| Compound | Space group | Theory | Result |
|---|---|---|---|
| delta-Ni5Ga3 | - | ML-r2SCAN meta-GGA | fraction of daylight transmitted by a 10-nm-thick film 30.3 % |
| double perovskite Ba2LuNbO6 | - | ML-r2SCAN shifted to the HSE06 gap | ideal PCE at 0.5 μm absorber thickness (direct transitions only) 0.0 % |
| Ag4 Ga1 La1 | Imma | ML-r2SCAN meta-GGA | R at λ = 550 nm 63.3 % |
| La4Bi2Se9 | R3m | ML-HSE06 hybrid DFT | real part of the refractive index 3.01 |